Neural-network predictions for known or invented materials (not calculations).

We ran ML-r2SCAN on Cu1 Gd3 S7 Si1(10-10) surface in No. 173 (from the bulk band edges) and found that its ionization energy is 5.71 eV.

When the (20-1) surface of Na2ZnB6O11 in C2/c (from the bulk band edges) is calculated with ML-HSE06, the ionization energy is 8.17 eV.

We ran ML-HSE06 on Cu3 O5 Zn2(102) surface in No. 2 (from the bulk band edges) and found that its ionization energy is 6.17 eV.

We ran ML-r2SCAN+U on the (010) surface of CoSn2NbO8 in Cmmm (from the bulk band edges) and found that its ionization energy is 7.55 eV.

We ran ML-r2SCAN+rVV10 on the (100) surface of KGaF4 in P21/c (from the bulk band edges) and found that its ionization energy is 7.88 eV.

When the (001) surface of Zn2O(SO4) in C2/m (from the bulk band edges) is calculated with ML-HSE06, the ionization energy is 9.65 eV.

When Cu2 Ge1 Hg1 S2 Te2(111) surface in No. 32 (from the bulk band edges) is calculated with ML-r2SCAN+rVV10, the ionization energy is 4.97 eV.

We ran ML-r2SCAN+U on Fe2 O5 Pt1(113) surface in No. 63 (from the bulk band edges) and found that its ionization energy is 6.15 eV.

When the (100) surface of KNaTiF6 in C2 (from the bulk band edges) is calculated with ML-HSE06, the ionization energy is 9.89 eV.

We ran ML-HSE06 on Ga2 P4 Sr3(101) surface in No. 15 (from the bulk band edges) and found that its ionization energy is 3.84 eV.

When Mo1 O8 W1 Zr1(10-11) surface in No. 146 (from the bulk band edges) is calculated with ML-r2SCAN, the ionization energy is 9.33 eV.

We ran ML-HSE06 on the (11-20) surface of BaGa4O7 in P312 (from the bulk band edges) and found that its ionization energy is 8.20 eV.

We ran ML-HSE06 on the (001) surface of RbUO3I in P21/m (from the bulk band edges) and found that its ionization energy is 6.86 eV.

We ran ML-HSE06 on the (310) surface of FeCrF6 in Fm-3m (from the bulk band edges) and found that its ionization energy is 10.16 eV.

We ran ML-HSE06 on S4 Si1 Zn2(001) surface in No. 20 (from the bulk band edges) and found that its ionization energy is 6.84 eV.

When Li3 Nb1 O4(230) surface in No. 31 (from the bulk band edges) is calculated with ML-HSE06, the ionization energy is 7.63 eV.

When the (110) surface of Mg2Ge3O8 in P4332 (from the bulk band edges) is calculated with ML-HSE06, the ionization energy is 8.92 eV.

We ran ML-r2SCAN on Fe1 H6 Sr2(331) surface in No. 225 (from the bulk band edges) and found that its ionization energy is 3.53 eV.

We ran ML-r2SCAN+rVV10 on the (20-21) surface of La3CuSnS7 in P63 (from the bulk band edges) and found that its ionization energy is 5.48 eV.

When Cl6 Fr2 Na1 Sb1(110) surface in No. 225 (from the bulk band edges) is calculated with ML-r2SCAN+rVV10, the ionization energy is 6.24 eV.

We ran ML-r2SCAN+rVV10 on the (103) surface of NaPb2LaS4 in I4/mmm (from the bulk band edges) and found that its ionization energy is 4.22 eV.

When Cr1 F1 In1 O4(11-1) surface in No. 12 (from the bulk band edges) is calculated with ML-r2SCAN, the ionization energy is 9.07 eV.

We ran ML-HSE06 on Ca1 Cr1 H5(010) surface in No. 62 (from the bulk band edges) and found that its ionization energy is 5.49 eV.

When the (10-2) surface of Cs3SmP2S8 in P21 (from the bulk band edges) is calculated with ML-HSE06 (remark: 4f levels left out), the ionization energy is 5.13 eV.

When Ni2 S1 Se2 Si1(010) surface in No. 36 (from the bulk band edges) is calculated with ML-r2SCAN, the ionization energy is 5.24 eV.

When Ba1 Ca1 Cu2 O6 Se1(100) surface in No. 12 (from the bulk band edges) is calculated with ML-HSE06, the ionization energy is 5.14 eV.

When Fe1 Nb1 O6 Sr2(001) surface in No. 14 (from the bulk band edges) is calculated with ML-r2SCAN+U, the ionization energy is 4.77 eV.

We ran ML-r2SCAN+rVV10 on the (101) surface of Nb4Co5As5 in I-4 (from the bulk band edges) and found that its ionization energy is 4.91 eV.

We ran ML-HSE06 on C7H7N5S(11-1) surface in No. 15 (from the bulk band edges) and found that its ionization energy is 6.17 eV.

When the (100) surface of MgZrScBO6 in Imm2 (from the bulk band edges) is calculated with ML-r2SCAN+U, the ionization energy is 6.56 eV.

When the (001) surface of La2CuAlO6 in Pmna (from the bulk band edges) is calculated with ML-r2SCAN, the ionization energy is 6.05 eV.

When Mg2 Se5 Sn2 Zn1(112) surface in No. 119 (from the bulk band edges) is calculated with ML-r2SCAN+rVV10, the ionization energy is 4.72 eV.